orthorhombic ScCoZn (space group Imma, orthorhombic) by ML-r²SCAN => plasma frequency 3.94 eV
tetragonal Al₅Tl₃As₄P₇ (space group I4̄, tetragonal) by ML-r2SCAN+rVV10 => E_f -0.24 eV per atom
trigonal SrMg₂N₂ (space group P3̄m1, trigonal), Sc-on-Mg substitution by ML-r2SCAN with HSE06 band edges (remark: further charges may be stable) => (+1/0) CTL above the VBM 2.90 eV
(101̄) monoclinic Zn₂Si₅O₁₂ surface (space group P2₁, monoclinic) by ML-r²SCAN => surface energy per unit area 1.06 J/m^2
VSi₂ contact on 6H-SiC(0001̄) by ML-r2SCAN with HSE06 band edges (remark: this method failed a lab check) => electron barrier height 1.32 eV
Mg(0001) [P6₃/mmc]/Ca₂V₂O₇(101) [P1̄] by ML-r2SCAN+rVV10 (remark: this method failed a lab check) => interfacial work of separation 0.93 J/m^2
(110) tetragonal Hf₂Au surface (space group I4/mmm, tetragonal) by ML-RPBE => DFT (RPBE) adsorption energy for H* -0.74 eV
GaSb₀.₆₈₇₅As₀.₃₁₂₅/CdSe heterostructure, pseudomorphic on InAs₀.₃₁₂₅P₀.₆₈₇₅(110) by ML-HSE06 with spin–orbit coupling (remark: this method failed a lab check) => valence-band offset (GaAs₀.₃₁₂₅Sb₀.₆₈₇₅ minus CdSe) 1.28 eV
zinc orthosilicate phase II, Li-on-Zn substitution by ML-DD-RSH-CAM (remark: further charges may be stable) => (0/-1) CTL above the VBM 2.40 eV
tetragonal Rb₂InGaF₆ (space group I4/mmm, tetragonal) by ML-r2SCAN+U => effective mass of holes 1.56 m0
SiO₂(110) [I4̄2d]/Zr₅Al₃C(101̄1) [P6₃/mcm] by ML-r2SCAN+rVV10 (remark: this method failed a lab check) => interfacial work of separation 2.67 J/m^2
cubic Tb₂Hf₂O₇ (space group Fd3̄m, cubic) by ML-r²SCAN => static k value 35.7
triclinic RbNaCaI₂F₄ (space group P1̄, triclinic) by ML-r²SCAN => ε_elec from r2SCAN 2.96
interface between amorphous Si₀.₆Hf₀.₄O₁.₄₅N₀.₃₆ and 4H-SiC by ML-r2SCAN with hybrid band edges (remark: a learned potential made the glass; this method failed a lab check) => conduction-band offset (Si₀.₆Hf₀.₄O₁.₄₅N₀.₃₆ minus 4H-SiC) 1.61 eV
KNbO₃/Sr₀.₅Ca₀.₅Hf₀.₅Sn₀.₅O₃ heterostructure, pseudomorphic on PbSnO₃(001) by an ML model of a dielectric-dependent hybrid with spin–orbit coupling (remark: this method failed a lab check) => conduction-band offset (Sr₀.₅Ca₀.₅Hf₀.₅Sn₀.₅O₃ minus KNbO₃) 3.10 eV
hexagonal Y₃In₃Al₂ (space group P6̄2m, hexagonal) by ML-r²SCAN => E_f -0.55 eV per atom
rhombohedral Ni₃Ge₄ (space group R3̄m, rhombohedral), neutral Ge monovacancy, Ge-rich limit by ML-r²SCAN => formation energy E_f 1.08 eV
tetragonal In₂Cu₃B₂Pt₈Au₃ (space group P4/mmm, tetragonal) by ML-r²SCAN => plasma frequency 4.37 eV
tetragonal Ni₆Ga₂C (space group P4/mmm, tetragonal) by ML-r²SCAN => modulus of rigidity 70 GPa
TiNb15V6Sn6Pt3 (space group P6/mmm) by ML-r²SCAN => E_f -0.30 eV per atom
ZrH contact on 3C-SiC(001) by ML-r2SCAN with HSE06 band edges (remark: this method failed a lab check) => electron barrier height 0.36 eV
In (space group Fd-3m), dilute Nb solute by ML-r²SCAN => dissolution energy from the elemental solute 1.66 eV
orthorhombic Hf₃Zr₃Ni₂As₆Ir₄ (space group P2₁2₁2₁, orthorhombic), H in an interstitial position by ML-r2SCAN with HSE06 band edges (remark: further charges may be stable) => (+1/0) CTL above the VBM 0.90 eV
amorphous Ti₀.₉₂Lu₀.₀₈O₀.₇₈₄N₀.₇₈₄ by ML-r2SCAN with HSE06's shift (remark: a learned potential made the glass; this method failed a lab check) => estimated E_g (Tauc) 2.91 eV